At the ML-r²SCAN level, silicon yttrium aluminum oxide glass (Y/(Si+Y+Al) = 0.36, Al/(Si+Y+Al) = 0.19) (remark: a learned potential made the glass) shows a ΔEf of -3.29 eV per atom.
According to ML-r²SCAN, amorphous Si80Sc20 oxynitride with 39% N (remark: a learned potential made the glass) has a ΔEf of -2.25 eV per atom.